Rough figures, taken from calculations and perturbed at random

According to approximate hybrid DFT (HSE06), a pair made of a Mg atom occupying a Si lattice site and a vacant C site in 4H-carborundum has an E$_{bind}$ (Mg$_\text{Si}$[-2] + Va$_\text{C}$[+1] → (Mg$_\text{Si}$–Va$_\text{C}$)[-1], positive = bound) of 2.38 eV.